Calculated results with some random noise added

Calculations on F on O's site next to Si on Hf's site in polar orthorhombic HfO2 with approximate HSE06 (remark: some electrons of F_O–Si_Hf(-2) may be the host's own; some electrons of F_O–Si_Hf(-3) may be the host's own) yield a transition level above valence band (-2/-3) of 4.95 eV.